Within ML-r2SCAN, CrRuAs (space group #62) is found to have an E_f of -0.31 eV atom⁻¹.
Mn5ZnGa4Pt5Rh (space group #5) was studied in ML-r2SCAN, where its estimated electronic band gap equals 0.00 eV.
Y2Mg2Pd3 (space group #12) was studied in ML-r2SCAN, quasi-harmonic to first order, where its r²SCAN orientation-averaged coefficient of linear thermal expansion at 300 K equals 13.5 ppm/°C.
Within ML-r2SCAN+U+rVV10, the (10-11) surface of Zn3MnO4 (space group P3m1) is found to have an ionisation energy of 5.09 eV.
Nd migration by the vacancy mechanism in Nd3UGa7IrPt9 (space group P6/mmm) (path: the easiest) was studied in ML-r2SCAN on a learned potential's paths, where its migration energy equals 2.88 eV.
Within ML-r2SCAN with hybrid band edges, an a-NbO1.52N0.65 gate dielectric on silicon (remark: a learned potential made the glass; this method failed a lab check) is found to have an electron barrier height of -0.16 eV.
the interface between crystalline V3ScC4 and a-Al2O3 was studied in ML-r2SCAN (remark: a learned potential made the glass; this method failed a lab check), where its effective work function of the metal on the dielectric equals 4.21 eV.
a-Sb17As61Ba22 was studied in ML-r2SCAN+rVV10 (remark: a learned potential made the glass), where its E equals 29.1 GPa.